Surrogate-model predictions

Compound, Case, Functional, Binding energy (positive if they attract) (B_Zn(+1) + C_i(+1) → B_Zn–C_i(+2)) [eV]
wurtzite ZnO, B on Zn's site next to interstitial C, ML-predicted HSE06, 0.72